# Learned estimates of DFT results for materials that may not exist (not calculations)

Task: estimate the ML-RPBE result for a tetragonal AlFeTi(100) slab (No. 107).
Answer: OH adsorption energy (RPBE) -1.54 eV

Q: What does ML-RPBE give for a hexagonal Co₆Ca₄Rb₂I₃(0001) slab (No. 187)?
A: The E_ad of N using RPBE is 0.61 eV.

Task: estimate the ML-RPBE result for the (01-12) surface of CdAl (P-3m1).
Answer: CO adsorption energy (RPBE) -0.13 eV

Task: estimate the ML-r2SCAN meta-GGA result for a rhombohedral Zr₂CoBe₄(11-20) slab (No. 166).
Answer: ΔE_N* (r2SCAN) -2.66 eV

Task: estimate the ML-RPBE result for a tetragonal Sc₃Ge(110) slab (No. 82).
Answer: E_ad of H using RPBE -1.01 eV

Task: estimate the ML model of the study of adsorption in HSE06 (starting from r2SCAN+rVV10's structures) result for the (10-11) surface of Hf7Fe3 (P63mc).
Answer: HSE06 ΔE_ads(O) -3.41 eV

Task: estimate the ML model of the study of adsorption in HSE06+D4 (starting from r2SCAN's structures) result for the (010) surface of Cu2Ti4O13 (P-1).
Answer: CO adsorption energy (HSE06+D4) -0.90 eV

Q: What does ML-RPBE give for a tetragonal Ta₂AlPo₆(110) slab (No. 136)?
A: The E_ad of H using RPBE is -0.16 eV.

Task: estimate the ML-r2SCAN meta-GGA result for a cubic SnSe₂(100) slab (No. 205).
Answer: ΔE_ads(NH₃) at the r²SCAN level -0.60 eV

Task: estimate the ML model of the study of adsorption in HSE06+D4 (starting from r2SCAN's structures) result for the (110) surface of Y5Ga2As (I4/mcm).
Answer: ΔE_H* (HSE06+D4) -1.30 eV

Task: estimate the ML-r2SCAN meta-GGA result for a hexagonal In₃Ti₄Ho₄Te₁₀(11-21) slab (No. 187).
Answer: ΔE_ads(NH₂) at the r²SCAN level -1.48 eV

Task: estimate the ML model of the study of adsorption in HSE06+D4 (starting from r2SCAN+rVV10's structures) result for a cubic BeCo₆W(110) slab (No. 225).
Answer: ΔE_H* (HSE06+D4) -0.92 eV

Task: estimate the ML model of the study of adsorption in HSE06 (starting from r2SCAN's structures) result for an orthorhombic PtNi₂₁Ga₅Cr₉(131) slab (No. 36).
Answer: adsorption energy E_ads of CO calculated with the HSE06 hybrid functional -2.11 eV

Q: What does an ML model of the study of adsorption in HSE06 (starting from r2SCAN's structures) give for a rhombohedral Hf₅Al₂N₃(01-12) slab (No. 166)?
A: The HSE06 ΔE_ads(H) is -0.93 eV.

Q: What does ML-RPBE give for an orthorhombic Co₁₁Ga₇SiGe₇(112) slab (No. 25)?
A: The E_ad of N using RPBE is 0.15 eV.

Task: estimate the ML-r2SCAN meta-GGA result for the (0001) surface of SnBi2Se4 (R-3m).
Answer: ΔE_ads(OOH) at the r²SCAN level 4.73 eV